Estimated by a model fitted to DFT

Task: estimate the surrogate r2SCAN+rVV10 result for Pnnm PtGe2(101) on P63/mmc Tm(10-11).
Answer: work of separation (WoS) 3.53 J/m2

Task: estimate the surrogate r2SCAN+rVV10 result for a film of Fm-3m Al (111) on P4/mbm Hf3Ge2 (100).
Answer: work of separation (WoS) 2.79 J/m2

Task: estimate the surrogate r2SCAN+rVV10 result for a film of Fd-3m ZrW2 (110) on P-42_1c Pd4S (100).
Answer: work of separation (WoS) 4.92 J/m2

Q: What does surrogate r2SCAN+rVV10 give for a Ti (0001) coating on B-ended ScB2 (11−21) (aluminium diboride type) (remark: this method has passed no lab check, and failed one on pairs that react)?
A: The interfacial cleavage energy is 5.29 J/m2.

Q: What does surrogate r2SCAN+rVV10 give for Im-3m Li(100) on R-3m NaLuS2(10-14) (remark: this method failed a lab check: work of separation)?
A: The work of separation (WoS) is 0.68 J/m2.

Q: What does surrogate r2SCAN+rVV10 give for CoAl(110) on TiO2(110) (rutile structure) (remark: this method failed a lab check: a work of adhesion's change between two substrates)?
A: The interfacial cleavage energy is 1.31 J/m2.

Task: estimate the surrogate r2SCAN+rVV10 result for a film of Pnnm CuSe2 (010) on P4/nmm LiOH (001) (remark: this method failed a lab check: work of separation).
Answer: work of separation (WoS) 0.19 J/m2

Task: estimate the surrogate r2SCAN+rVV10 result for a film of Im-3m Nb (100) on C2/m Pt3Si (110).
Answer: work of separation (WoS) 4.62 J/m2

Task: estimate the surrogate r2SCAN+rVV10 result for I-42m Cu2CdSnTe4(001) on R-3m NaRhO2(10-14).
Answer: work of separation (WoS) 0.83 J/m2

Q: What does surrogate r2SCAN+rVV10 give for a film of Pm-3m Ni3Ge (110) on P6_3/mmc V2AlC (0001)?
A: The work of separation (WoS) is 5.29 J/m2.

Task: estimate the surrogate r2SCAN+rVV10 result for a film of P4_2/mnm IrO2 (100) on Im-3m Cs (110).
Answer: work of separation (WoS) 1.98 J/m2

Task: estimate the surrogate r2SCAN+rVV10 result for a film of Pm-3m ScPt (111) on F-43m BeTe (110) (remark: this method failed a lab check: work of separation).
Answer: work of separation (WoS) 1.32 J/m2

Task: estimate the surrogate r2SCAN+rVV10 result for a Ga (010) coating on NbSi2 (0001) (C40 type) (remark: this method has passed no lab check, and failed one on pairs that react).
Answer: interfacial cleavage energy 2.4 J/m2

Q: What does surrogate r2SCAN+rVV10 give for a film of I4_1/amd Mo2N (101) on P6/mmm LaGa2 (10-12)?
A: The work of separation (WoS) is 3.66 J/m2.

Q: What does surrogate r2SCAN+rVV10 give for a film of I4/mmm HfH2 (101) on Pm-3m ScAl3 (110)?
A: The work of separation (WoS) is 2.09 J/m2.

Q: What does surrogate r2SCAN+rVV10 give for a film of P6_3/mcm Y5Ge3 (10-10) on P6_3/mmc Cd (0001)?
A: The work of separation (WoS) is 1.9 J/m2.